Estimated by a model fitted to DFT

monoclinic HfO2 (space group P21/c), Li on Hf's site next to Sr on Hf's site by ML-estimated HSE06 (remark: shallow levels aren't counted) => transition level above valence band (-3/-5) 2.66 eV